Surrogate-model predictions:

Task: estimate the ML-r2SCAN+rVV10 result for amorphous P4Se96 (remark: a learned potential made the glass).
Answer: elastic modulus 11.5 GPa

Task: estimate the ML-r2SCAN+rVV10 result for amorphous Ge20Sn6Ag74 (remark: a learned potential made the glass).
Answer: elastic modulus 54 GPa

Q: What does ML-r2SCAN+rVV10 give for amorphous Al43As44Se13 (remark: a learned potential made the glass)?
A: The elastic modulus is 59 GPa.

Q: What does ML-r2SCAN+rVV10 give for amorphous Al0.63Si0.37O0.773N0.608 (remark: a learned potential made the glass)?
A: The elastic modulus is 183 GPa.

Task: estimate the ML-r2SCAN+rVV10 result for amorphous 49.2ZrO2-43.9SiO2-7Nb2O5 (mol%) (remark: a learned potential made the glass).
Answer: elastic modulus 89 GPa

Task: estimate the ML-r2SCAN+rVV10 result for amorphous 64.5SiO2-28SrO-7.5P2O5 (mol%) (remark: a learned potential made the glass).
Answer: elastic modulus 57 GPa

Q: What does ML-r2SCAN+rVV10 give for amorphous 39.9Ta2O5-40.6MgO-19.6SiO2 (mol%) (remark: a learned potential made the glass)?
A: The elastic modulus is 97 GPa.

Q: What does ML-r2SCAN+rVV10 give for amorphous Si90Ta6Hf4 oxide (remark: a learned potential made the glass)?
A: The elastic modulus is 67 GPa.

Q: What does ML-r2SCAN+rVV10 give for amorphous Si0.9B0.1O0.78N0.78 (remark: a learned potential made the glass)?
A: The elastic modulus is 152 GPa.

Task: estimate the ML-r2SCAN+rVV10 result for amorphous Zr41B41N18 (1.892 g/cm3) (remark: a learned potential made the glass).
Answer: elastic modulus 174 GPa

Task: estimate the ML-DFT-r2SCAN result for amorphous Zr71Y29 (remark: a learned potential made the glass; the modulus is about 15% above a fully relaxed glass's).
Answer: elastic modulus 53 GPa

Q: What does ML-r2SCAN+rVV10 give for amorphous Al48Zr35S9La8 oxide (remark: a learned potential made the glass)?
A: The elastic modulus is 122 GPa.

Q: What does ML-DFT-r2SCAN give for amorphous W58Al24Cu18 (remark: a learned potential made the glass; the modulus is about 15% above a fully relaxed glass's)?
A: The elastic modulus is 180 GPa.

Q: What does ML-r2SCAN+rVV10 give for amorphous 34.4BaO-16.6Ga2O3-33.1ZrO2-15.9La2O3 (mol%) (remark: a learned potential made the glass)?
A: The elastic modulus is 73 GPa.

Q: What does ML-r2SCAN+rVV10 give for amorphous 28.3Ta2O5-42.8HfO2-9.7La2O3-19.3ZrO2 (mol%) (remark: a learned potential made the glass)?
A: The elastic modulus is 111 GPa.

Q: What does ML-r2SCAN+rVV10 give for amorphous Sb42Ag13S20Se25 (remark: a learned potential made the glass)?
A: The elastic modulus is 26.4 GPa.